1. monoclinic Zr11N15 (C2/m, monoclinic): ML-r²SCAN compression modulus 195 GPa
2. trigonal Ba3Ga2 (P-3m1, trigonal): ML-r²SCAN ħω_p 2.24 eV